Estimated by a model fitted to DFT

We ran estimated r2SCAN on silicon migration by the interstitial mechanism in HfO2 (Pca21) (polar orthorhombic, charge +2) and found that its kinetic barrier to long-range diffusion is 1.81 eV.